Estimated by a model fitted to DFT

HfO2 in Pca21, N on O's site next to S on O's site; estimated HSE06; complex binding energy for N_O′ + S_O′′ ⇌ (N_O-S_O)′′′ (energy released on pairing) -0.01 eV